glassy indium-silicon-selenium (24 at.% In, 29 at.% Si and 47 at.% Se)
functional: ML-DFT (r2SCAN)
remark: a learned potential made the glass
static dielectric constant: 15

glassy Zr-doped Al2O3 (8 cation % Zr)
functional: ML-DFT (r2SCAN)
remark: a learned potential made the glass
static dielectric constant: 10

amorphous Si77La15Ta8 oxide
functional: ML-r2SCAN+rVV10
remark: a learned potential made the glass
Young's modulus: 64 GPa

P42/nmc HfO2(001) on Imma BaPbO3(121)
functional: ML-r2SCAN+rVV10
remark: this method failed a lab check
work of separation: 1.8 J/m²

CaAl3Rh2F17 (C2, #5)
functional: ML-DFT (r2SCAN)
remark: without LO-TO splitting
top optical phonon: 712 cm⁻¹

glassy germanium-arsenic-tellurium (14 at.% Ge, 22 at.% As and 64 at.% Te)
functional: ML-r2SCAN+D3
remark: a learned potential made the glass
formation energy: 0.1 eV/atom

Ca2GeO4(101) deposited on Fe3Al2Si3(001)
functional: ML-r2SCAN+rVV10 with HSE06 band edges
valence offset (film less substrate): -4.2 eV

Na2ZnCl2F2 (C2/m, #12)
functional: ML-DFT (r2SCAN)
estimated band gap: 5.1 eV